Estimates from a network trained on simulations for known or invented materials:

## a-Ti-Ta-La-O (cation ratio Ti:Ta:La = 83:12:5)
ML-r2SCAN with HSE06's shift results
remark: a learned potential made the glass; this method failed a lab check
predicted Tauc band gap: 4.08 eV

## AgOsP₂O₈ [P3̄, No. 147]
ML-DFT-HSE06 results
predicted energy gap: 2.10 eV